Compound	Space group	Case	Theory	Result
monoclinic Al2BF5	Cm	-	ML-r2SCAN+rVV10	shear modulus G 16.3 GPa
trigonal La4PSe2S	P3m1	(11-20) surface plane	ML-r2SCAN+rVV10	γ_surf 1.06 J m⁻²